Machine-learning estimates, not calculations

formula; symmetry; case; method; remark; result
anatase TiO2; -; nearest-neighbour configuration of Si substituting for Ti and an interstitial K atom; ML-estimated HSE06; -; association energy for Si_Ti(0) + K_i(+1) → Si_Ti–K_i(+1) 0.24 eV
wurtzite GaN; -; Sr at a Ga site beside In on the Ga site; ML-estimated HSE06; shallow levels aren't counted; ε(0/-1) above the valence band maximum 0.69 eV
monoclinic HfO2; -; nitrogen at an oxygen site beside beryllium substituting for hafnium; estimated HSE06; -; stabilization energy of the pair in Be_Hf(-1) + N_O(+2) → Be_Hf–N_O(+1) 3.74 eV
theta-Al2O3; -; B substituting for Al beside an Ag atom occupying an Al site; surrogate HSE06; shallow levels aren't counted; thermodynamic charge transition level (-1/-2) from the valence band 2.53 eV
ZnO; -; Sn(Zn) diffusing via V(Zn) carrying total charge -2, wurtzite; estimated r2SCAN; -; activation energy for migration 1.3 eV
HfZrO4; Pc; La_Hf-Sc_Hf complex, an ordered alloy; ML-predicted HSE06; shallow levels aren't counted; transition level above valence band (+1/0) 0.66 eV
zinc-blende AlAs; -; one Ni atom in an interstitial position directly beside an interstitial H atom; ML-estimated HSE06; -; neutral complex dissociation energy 1.05 eV
Sc2O3; -; Ge in interstitial configuration carrying total charge +2, bixbyite; ML-predicted r2SCAN; -; kinetic barrier to long-range diffusion 1.65 eV
SiC; -; Mo atom at an interstitial site carrying total charge +2, 3C; surrogate r2SCAN; -; migration enthalpy 2.41 eV
C; Fd-3m; Hf migration by the vacancy mechanism, diamond-cubic, on C's site, paired with a vacancy of C, charge +2; ML-predicted r2SCAN; -; migration barrier 9.68 eV
bixbyite In2O3; Ia-3; nearest-neighbor pair of a copper interstitial and fluorine replacing an oxygen atom; surrogate HSE06; shallow levels aren't counted; thermodynamic charge transition level (+3/+2) from the valence band 1.03 eV
wurtzite AlN; P63mc; Re at a site normally held by Al with Zn substituting for Al as its nearest neighbour; ML-estimated HSE06; -; stabilization energy of the pair in Re_Al(+2) + Zn_Al(-1) → Re_Al–Zn_Al(+1) 1.12 eV
beta-Si3N4; P63/m; P in place of one Si atom paired with a Be atom at an interstitial site; surrogate HSE06; -; energy lowering upon pairing, P_Si(+1) + Be_i(0) → P_Si–Be_i(+1) 1.78 eV
β-Ga2O3; -; nearest-neighbour configuration of a single Li atom replacing Ga and K at an interstitial site; estimated HSE06; shallow levels aren't counted; +1/0 level below the conduction band minimum 3.11 eV
Si; Fd-3m; Sc hopping via vacancies, diamond-cubic, on Si's site, paired with a vacancy of Si, charge 0; ML-r2SCAN; -; migration barrier 1.81 eV
hexagonal La2O3; P-3m1; Be on the La sublattice as a nearest neighbour of an interstitial Mn atom; ML-HSE06; shallow levels aren't counted; +1/0 charge-state transition energy above the VBM 2.88 eV
2H-WS2; P63/mmc; 1NN complex of Re substituting for W with the B_W substitutional defect; estimated HSE06; -; equilibrium binding energy at mid-gap 0.99 eV
α-quartz SiO2; P3221; Ga on O's site next to Mg on Si's site; ML-estimated HSE06; shallow levels aren't counted; transition level above valence band (-1/-2) 6.33 eV
cassiterite (SnO2); -; Li_i defect with Li substituting for Sn as its nearest neighbour; ML-predicted HSE06; shallow levels aren't counted; location of ε(0/-1) above the valence band edge 0.9 eV
zinc-blende ZnTe; -; complex of Al on the Zn site and a Te vacancy; ML-estimated HSE06; shallow levels aren't counted; CBM-referenced depth of ε(+3/+1) 1.61 eV
tetragonal SrTiO3; I4/mcm; one Cl atom in place of a host O atom with one Ga atom in place of a host Sr atom as its nearest neighbour; ML-HSE06; shallow levels aren't counted; ε(+2/0) above the valence band maximum 3.17 eV
GeO2; -; Cr in interstitial configuration in the +1 charge state, rutile; ML-r2SCAN; -; migration barrier 0.47 eV
rock-salt MgO; -; As on Mg's site next to Cl on O's site; ML-HSE06; -; binding energy evaluated at the valence band's top -0.99 eV
hexagonal boron nitride; -; complex of vanadium in an interstitial position and Fe substituting for B; ML-estimated HSE06; shallow levels aren't counted; (+2/+1) CTL below the CBM 4.79 eV
TiC; Fm-3m; Sn migration by the vacancy mechanism, rock-salt, on C's site, paired with a vacancy of C; ML-estimated r2SCAN; -; hopping barrier for long-range diffusion 5.37 eV
CuAu-I ordered InGaAs2; P-4m2; Zn atom occupying a Ga site beside Sc at an In site, an ordered alloy; ML-HSE06; -; binding energy with the Fermi level at the valence band's top -0.02 eV
litharge-type SnO; -; Ga on Sn's site next to P on O's site; estimated HSE06; -; binding energy (positive if they attract) (between neutral defects) 0.94 eV
InP; F-43m; H in interstitial configuration, q = -1, zinc-blende; surrogate r2SCAN; -; activation energy for migration 1.09 eV
TaN; P-6m2; Ge substituting N and migrating via a N vacancy, WC-type; ML-r2SCAN; -; energy barrier for diffusion (excluding formation) 4.5 eV
ZrO2; P42/nmc; interstitial molybdenum diffusion, tetragonal, charge +4; ML-predicted r2SCAN; -; migration barrier 2.39 eV
sinoite (Si2N2O); -; Cu_Si-Sn_Si complex; ML-estimated HSE06; -; fixed-charge binding energy (q = -1) 0.39 eV
HfSiO4; I41/amd; substitutional Mg on the Si site paired with Sn on the Hf sublattice at nearest-neighbour distance; ML-HSE06; shallow levels aren't counted; -1/-2 charge-state transition energy above the VBM 1.6 eV